ML-HSE06 with spin-orbit coupling where it matters, over all directions gives In₂SnS₄ (I4/m, no. 87) an effective mass of electrons of 0.45 m₀.
ML-RPBE gives C₃Be₂P(001) surface (P4/mmm, no. 123) a RPBE adsorption energy of S of -1.07 eV.
ML-DFT (r2SCAN) predicts that Si at infinite dilution in rhodium metal (I4/mmm, no. 139) has an impurity solution energy relative to its pure element of -1.54 eV.
ML-r²SCAN+rVV10 predicts that 1L ZrNCl supported on NbC(100) has a Wad (unrelaxed) of 0.64 J/m^2.